Compound; Space group; System; Theory; Remark; Result
Co9Ga4La3; R3m, rhombohedral; -; ML-r²SCAN; -; resistivity at 300 K 134 μΩ cm
Sc2Ga3Co3Se3O9; P31m; -; ML-r²SCAN; -; bulk modulus 116 GPa
Y6Pd5; Immm; (011) surface; ML-RPBE; -; adsorption energy of S by RPBE -3.1 eV
amorphous 57.5In2O3·31.1Ga2O3·11.3GeO2; -; -; ML-r2SCAN+rVV10; a learned potential made the glass; density 6.3 g/cm³
HgLaRbTe3; Cmcm, orthorhombic; -; ML-r²SCAN; -; energy of formation -1.2 eV per atom
bilayer Zn2Fe2Se5; -; -; ML-r2SCAN+rVV10; this method failed a lab check; work of separation 0.34 J/m²
In; P63/mmc; dilute Y solute; ML-r²SCAN; -; heat of solution from its element -1.2 eV
Ga4CaO7; Cmce, orthorhombic; -; ML-r²SCAN; -; shear modulus 39 GPa
amorphous 74Nb2O5·18.3Ga2O3·7.7SiO2; -; -; ML-r²SCAN; a learned potential made the glass; static dielectric constant 18
SrTa5As2; I4/mcm, tetragonal; -; ML-r²SCAN; -; shear modulus 76 GPa
TlNpRbI3Cl3; P1, triclinic; -; ML-r2SCAN and r2SCAN+rVV10; -; electronic permittivity 3.7
MgCr3Ni8Au; Imm2; -; ML-r²SCAN; -; energy of formation 0.0 eV per atom
ordered CdTe0.875S0.125; F-43m, cubic; sulfur-on-cadmium antisite defect; ML-DD-RSH-CAM; further charges may be stable; transition level above valence band (+1/0) 0.4 eV
Ga2AgTe4Pt; P4/mmm, tetragonal; -; ML-HSE06; -; predicted band gap 0.0 eV
SrPa7Mn5V3O22; Cm; -; ML-r2SCAN+U; -; predicted band gap 0.3 eV
amorphous 32.1Al2O3·50.7HfO2·17.2La2O3; -; -; ML-r²SCAN; a learned potential made the glass; static dielectric constant 16
amorphous 70.1TiO2·29.9Nb2O5; -; -; ML-r2SCAN with HSE06's shift; "a learned potential made the glass; this method failed a lab check"; predicted Tauc gap 4.1 eV
amorphous 62.6HfO2·18.5GeO2·16.4SiO2·2.6Ta2O5; -; -; ML-r2SCAN+rVV10; a learned potential made the glass; density 7.2 g/cm³
amorphous 42.9Al2O3·57.1WO3; -; -; ML-r²SCAN; a learned potential made the glass; static dielectric constant 8
ordered AgCd0.5Zn1.5GaS4; P1, triclinic; nitrogen substitutional on sulfur; ML-HSE06; further charges may be stable; transition level above valence band (0/-1) 0.5 eV
amorphous W35Ga5Te29S31; -; -; ML-r2SCAN with HSE06's shift; "a learned potential made the glass; this method failed a lab check"; predicted Tauc gap 1.6 eV
SnPbRb4Ge2; I-4, tetragonal; lead-on-rubidium antisite defect; ML-r2SCAN+rVV10 with HSE06 band edges; further charges may be stable; transition level above valence band (0/-1) 0.7 eV
β-Ga2O3/β-AlGaO3 interface, coherently strained to (010)-oriented β-Al1.25Ga0.75O3; -; -; an ML model of a dielectric-dependent hybrid with spin–orbit coupling; this method failed a lab check; electron barrier from the first layer into the second 1.2 eV
InGaAs (81.25% In)/InAlAs (37.5% In) interface, coherently strained to (001)-oriented InP; -; -; ML-HSE06 with spin–orbit coupling; this method failed a lab check; electron barrier from the first layer into the second 0.8 eV
GaN; P6_3mc, hexagonal; magnesium substitutional on gallium; ML-DD-RSH-CAM; further charges may be stable; transition level above valence band (0/-1) 0.6 eV
SrSb2Te4; Cmcm; neutral Sb vacancy, Sb-rich; ML-r2SCAN+rVV10; -; defect formation energy 1.0 eV
Zr4C3N; R-3m, rhombohedral; (01-18) facet; an ML model of the study of adsorption in HSE06+D4 (starting from r2SCAN's structures); -; adsorption energy of H by HSE06+D4 -0.5 eV
N12H22F3OP; Cc, monoclinic; -; ML-r2SCAN+rVV10; -; mean electron mass 0.7 electron masses
LiTlMnO4; Imma; -; ML-r²SCAN; without LO-TO splitting; top optical phonon 647 cm⁻¹
PbBe3Fe2O7; P63mc; neutral O vacancy, O-rich; ML-r²SCAN; -; defect formation energy 4.4 eV
Nb; Im-3m, cubic; Zr at infinite dilution; ML-r²SCAN; -; heat of solution from its element 0.4 eV
ScSi2; P6222; -; ML-r²SCAN; -; bulk modulus 104 GPa